formula; symmetry; functional; remark; result
tetragonal K3Gd2Si4Ag3O14; I-4; ML-r2SCAN; -; static dielectric constant 10.5
HgCa3As2Br2; P2/m; ML-r2SCAN+rVV10, averaged at 300 K; -; average hole effective mass 0.71 m₀
C40-structured TaSi2(11−21)–Cr(110) interface; -; ML-r2SCAN+rVV10; this method failed a lab check; reversible work per unit area to separate the interface into two free surfaces 4.13 J m-2
orthorhombic TiNiRuRh(012) surface; Pmmm; ML-r2SCAN; -; WF 4.48 eV